Surrogate-model predictions

Within ML-estimated hybrid DFT (HSE06), the Te_S–C_S pair in 2H-WS₂ is found to have a binding energy (positive if they attract) (C_S(-1) + Te_S(0) → C_S–Te_S(-1)) of 0.23 eV.
Within ML-estimated hybrid DFT (HSE06), S on O's site next to a vacancy of In in InGaZnO4 in P2/m (an ordered alloy) is found to have a binding energy (positive if they attract) (between neutral defects) of 3.71 eV.
The Fe_Zr–Ca_Zr pair in monoclinic ZrO₂ in P2₁/c was studied in ML-predicted hybrid DFT (HSE06) (remark: shallow levels aren't counted), where its transition level above valence band (-3/-4) equals 3.81 eV.
Within ML-estimated hybrid DFT (HSE06), the Se_O–P_Hf pair in ordered Hf₀.₅Zr₀.₅O₂ in Pc (alloy with ordered site occupancy) is found to have a binding energy (positive if they attract) (Fermi level at mid-gap) of 1.55 eV.
Within ML-estimated hybrid DFT (HSE06), the S_O–Cd_Hf pair in monoclinic HfO₂ is found to have a binding energy (positive if they attract) (Cd_Hf(-2) + S_O(+4) → Cd_Hf–S_O(+2)) of 3.44 eV.
Within surrogate hybrid DFT (HSE06), the Kᵢ–V_Cd pair in zinc-blende CdTe in F4̄3m is found to have a binding energy (positive if they attract) (Fermi level at mid-gap) of 0.91 eV.
Within estimated hybrid DFT (HSE06), Be on Al's site next to interstitial N in alpha-Al2O3 in R-3c is found to have a binding energy (positive if they attract) (Be_Al(+1) + N_i(+2) → Be_Al–N_i(+3)) of 1.52 eV.
Within estimated hybrid DFT (HSE06), a defect pair of a substitutional vanadium impurity at the C site and a substitutional Al impurity at the Si site in 4H-SiC is found to have a binding energy (positive if they attract) (between neutral defects) of 2.58 eV.
Within ML-predicted DFT (r2SCAN), diffusion of interstitial Hf in bixbyite Sc₂O₃ in Ia3̄ (charge state +4) is found to have a migration barrier of 2.26 eV.
Within ML-estimated hybrid DFT (HSE06), the Ga_Al–Cd_Al pair in B3 AlAs is found to have a binding energy (positive if they attract) (Cd_Al(-1) + Ga_Al(0) → Cd_Al–Ga_Al(-1)) of 0 eV.
The Hᵢ–Na_Si pair in hafnon (HfSiO₄) was studied in surrogate hybrid DFT (HSE06), where its binding energy (positive if they attract) (between neutral defects) equals 6.3 eV.
Diffusion of interstitial F in rutile TiO₂ in P4₂/mnm (charge state -1) was studied in surrogate DFT (r2SCAN), where its migration barrier equals 0.71 eV.
Diffusion of interstitial Cr in zinc-blende ZnSe in F4̄3m (charge state +2) was studied in surrogate DFT (r2SCAN), where its migration barrier equals 0.75 eV.
Within ML-predicted hybrid DFT (HSE06), the N_F–Ga_F pair in CaF₂ in Fm3̄m (remark: shallow levels aren't counted) is found to have a transition level above valence band (+4/+3) of 1.96 eV.
Y on Zn's site next to interstitial Mn in ZnTe in F-43m was studied in surrogate hybrid DFT (HSE06), where its binding energy (positive if they attract) (Y_Zn(+1) + Mn_i(-1) → Y_Zn–Mn_i(0)) equals 0.63 eV.
Within ML-hybrid DFT (HSE06), Cu on Zn's site next to Nb on Zn's site in wurtzite ZnO in P63mc is found to have a binding energy (positive if they attract) (Cu_Zn(0) + Nb_Zn(+1) → Cu_Zn–Nb_Zn(+1)) of 0.52 eV.